Estimates for ideal, clean interfaces

Zr(10-10)/CaCd2P2(10-11) interface; ML-r2SCAN+rVV10 (remark: this method failed a lab check: work of separation); W_sep 2.18 J/m2
Mn2Au(001)/TiRu(110) interface; ML-r2SCAN+rVV10; W_sep 3.97 J/m2